# Approximate values from a learned model for known or invented materials (not first-principles results)

## a-As<sub>0.19</sub>S<sub>0.81</sub>
ML-r2SCAN+rVV10 results
remark: a learned potential made the glass
density: 2.47 g/cm³

## ZnIn<sub>3</sub>CoCu<sub>2</sub>Ni<sub>2</sub>Pt<sub>3</sub> (P3, #143)
ML-r2SCAN results
shear modulus: 40.8 GPa

## I4/mcm SrS2(112) on Fm-3m SrO(100)
ML-r2SCAN+rVV10 with HSE06 band edges results
valence offset (film less substrate): 1.77 eV

## Ge<sub>2</sub>MoO<sub>7</sub> (I2<sub>1</sub>2<sub>1</sub>2<sub>1</sub>, #24)
ML-r2SCAN+U results
remark: without LO-TO splitting
highest zone-center phonon frequency: 1013 cm⁻¹

## FeRu<sub>7</sub>Si<sub>8</sub> (R3, #146)
ML-r2SCAN results
bulk modulus: 226 GPa

## C<sub>10</sub>H<sub>12</sub>N<sub>2</sub>MnTe<sub>6</sub>Se<sub>2</sub> (P-1, #2)
ML-r2SCAN+rVV10 results
mean electron effective mass: 1.31 electron masses

## Pm-3m Na3OCl(110) on Fddd RuGa2(111)
ML-r2SCAN+rVV10 results
remark: this method failed a lab check
work of separation: 1.19 J/m²

## Ca<sub>4</sub>GeO (C2/c, #15)
ML-r2SCAN results
bulk modulus: 35.5 GPa

## YAgS<sub>2</sub> (P-3m1, #164)
ML-r2SCAN+rVV10 results
mean electron effective mass: 0.64 electron masses

## amorphous Ga16Se76Ti8
ML-r2SCAN+rVV10 results
remark: a learned potential made the glass
density: 4.44 g/cm³

## Sc4Fe4SiGe7O28 (P3m1)
ML-r2SCAN+U results
shear modulus: 83 GPa

## ThHfO4 (P2/c), (010) surface
ML-r2SCAN results
surface energy: 1.18 J/m²

## SnB<sub>4</sub>O<sub>7</sub> (Pmn2<sub>1</sub>, #31), N<sub>O</sub> defect
ML-DD-RSH-CAM results
remark: further charges may be stable
transition level above valence band (0/-1): 1.61 eV

## GeIr2O7 (C2221), neutral O vacancy, O-rich
ML-r2SCAN results
formation energy: 2.03 eV

## a-Ge<sub>0.2</sub>Si<sub>0.61</sub>P<sub>0.19</sub>
ML-r2SCAN results
remark: a learned potential made the glass
formation energy: 0.13 eV/atom

## Nb<sub>2</sub>AuC (R-3m, #166)
ML-r2SCAN results
shear modulus: 77 GPa

## potassium lutetium sulfide (10-14) covered by bismuth dioxide (100)
ML-r2SCAN+rVV10 with HSE06 band edges results
valence offset (film less substrate): -1.43 eV

## germanium monosulfide monolayer in contact with rhodium ditelluride
ML-r2SCAN+rVV10 results
unrelaxed work of separation: 0.35 J/m²

## Ba<sub>3</sub>Pb<sub>2</sub>(BO<sub>3</sub>)<sub>3</sub>Cl (C222<sub>1</sub>, #20)
ML-r2SCANh results
formation energy: -2.63 eV per atom

## Sc<sub>3</sub>MnRh<sub>4</sub> (P4/mmm, #123)
ML-r2SCAN results
formation energy: -0.93 eV per atom

## La<sub>3</sub>Sn<sub>12</sub>Y (P4/mmm, #123)
ML-r2SCAN results
shear modulus: 23.7 GPa

## AgCd/a-Al<sub>2</sub>O<sub>3</sub> stack, with 2 interfacial O atoms per nm²
ML-r2SCAN results
remark: a learned potential made the glass; this method failed a lab check
effective work function: 4.85 eV

## fluorite-type barium fluoride (110) with a titanium nitride (001) overlayer
ML-r2SCAN+rVV10 with HSE06 band edges results
electron barrier: 1.92 eV

## Si0.25Ge0.75/Si0.6875Ge0.21875Sn0.09375 on Si(001)
ML-HSE06+SOC results
remark: this method failed a lab check
hole barrier from the first layer into the second: 0.21 eV

## Sr<sub>2</sub>OBr<sub>2</sub> (C222<sub>1</sub>, #20)
ML-r2SCAN+rVV10 results
shear modulus: 15.3 GPa

## CaMn<sub>4</sub>Ge<sub>3</sub>F<sub>16</sub> (Pmn2<sub>1</sub>, #31)
ML-r2SCAN+U results
remark: without LO-TO splitting
highest zone-center phonon frequency: 526 cm⁻¹

## Er<sub>3</sub>TlRu<sub>4</sub>C<sub>2</sub> (Amm2, #38), (011) slab
ML-r2SCAN results
work function: 3.50 eV

## lead iodide monolayer in contact with osmium(0001)
ML-r2SCAN+rVV10 results
unrelaxed work of separation: 0.61 J/m²

## GaAs<sub>0.125</sub>P<sub>0.5625</sub>Sb<sub>0.3125</sub>/Si<sub>1−x</sub>Sn<sub>x</sub> (x = 0.09375), (001) orientation, at the in-plane lattice constant of Si
ML-HSE06+SOC results
remark: this method failed a lab check
electron barrier from the first layer into the second: -0.46 eV

## O solute in Rh at 650 K
ML-r2SCAN results
free energy of segregation to grain boundaries: -1.17 eV

## HfNi<sub>2</sub>Ga contact on cadmium selenide (0001)
ML-r2SCAN results
interface energy: -0.10 J/m²

## copper dialuminide contact on c-BN(110)
ML-r2SCAN results
interface energy: 3.02 J/m²